formula, space group, case, theory, valence band maximum below the vacuum level [eV]
Ba2SrC6O6N6, R-3, "(0001)-oriented surface, from the bulk band edges", ML-HSE06, 6.4
Sr5Nb2O10, Cmc21, "(110)-oriented surface, from the bulk band edges", ML-HSE06, 5.4